Machine-learning estimates, not calculations

a film of ScAl3C3 (0001) on ZnCr2O4 (111) was studied in ML-estimated r2SCAN+rVV10, where its work of separation W_sep equals 2.16 J m⁻².